However they are worded, all statements below give machine-learned estimates of the named method's results, not calculations or measurements. Some random noise has been added.

We report the surrogate r²SCAN+rVV10 interfacial work of separation (both surfaces relaxed, impurity retained by the one that binds it more strongly) for bismuth(0001) on palladium silicide (0001) with F impurities at 1.2e15 cm⁻² where the two meet (remark: this method has passed no lab check, and failed one on pairs that react) as 0.53 J/m².
For the relaxed work of adhesion of the interface between gold(111) and scandium oxide (110) containing O at a coverage of 3/4 ML (remark: not checked against measurements), surrogate r²SCAN yields 0.8 J/m².
With the surrogate r²SCAN functional, the relaxed separation work (lower of the values for leaving the impurity on the film or on the substrate) for the rhodium(111)-on-cobalt monosilicide (001) interface carrying Cr at an areal density of 7.3 nm^-2 (remark: not checked against measurements) works out to 4.1 J/m².
Method: surrogate r²SCAN; property: impurity-modified work of separation; structure: the barium(110)/scandium oxide (110) stack with 1.0e15 F atoms per square centimetre between the layers (remark: not checked against measurements); value: 1.24 J/m².
Here the relaxed interfacial work of separation for the antimony(0001)/B-terminated zirconium diboride (0001) interface with Mn impurities at 6.7e14 cm⁻² (remark: not checked against measurements) is given by surrogate r²SCAN as 1.6 J/m².
We report the surrogate r²SCAN+rVV10 interfacial work of separation for antimony(0001) on scandium oxide (110) with H at a coverage of 1.25 ML trapped beneath the film (remark: this method failed a lab check: a work of adhesion's change between two substrates) as 0.60 J/m².
The separation energy per unit area (after relaxation, impurity kept on the side that minimizes the energy) for CuPd(110) on tungsten dioxide (100) with S at a coverage of 0.83 ML where the two meet (remark: this method has passed no lab check, and failed one on pairs that react), according to surrogate r²SCAN+rVV10, is 1.9 J/m².
[surrogate r²SCAN] The relaxed work of separation (cost per unit area of detaching the film, with the impurity on the more favourable face) for zinc oxide (11-20) coated with palladium(111), with Cl at a coverage of 0.31 ML at the boundary (remark: not checked against measurements) is 0.1 J/m².
In the surrogate r²SCAN description of the rhodium(111)/lithium niobate (11-20) boundary decorated with 10.6 O atoms per square nanometre (remark: not checked against measurements), the interfacial work of separation (both surfaces relaxed, impurity retained by the one that binds it more strongly) is about 0.00 J/m².
Checked the surrogate r²SCAN relaxed work of separation (impurity left on the energetically preferred surface) for beryllium(0001) deposited over 10.3 atoms of C per square nanometre on Nb-terminated niobium diboride (0001) (remark: not checked against measurements) and got about 3.9 J/m².
The surrogate r²SCAN+rVV10 data give the interfacial work of separation (both surfaces relaxed, impurity retained by the one that binds it more strongly) for silver(111) bonded to corundum-structured alumina(0001) with B at a coverage of 0.42 ML in between (remark: this method failed a lab check: a work of adhesion's change between two substrates) as 1.4 J/m².
The surrogate r²SCAN+rVV10 functional places the relaxed adhesion energy (work per area to split the interface, minimized over which surface keeps the impurity) for an overlayer of gold(111) on baddeleyite-structured hafnium oxide (-111) with S at a dose of 9.2e14 cm^-2 at the buried interface (remark: this method failed a lab check: a work of adhesion's change between two substrates) at about 0.80 J/m².
For the work of separation for a film of aluminum(111) on Zr-terminated zirconium diboride (0001) with Mg at 0.44 monolayer coverage at the interface (remark: this method has passed no lab check, and failed one on pairs that react), the surrogate r²SCAN+rVV10 value is about 2.5 J/m².
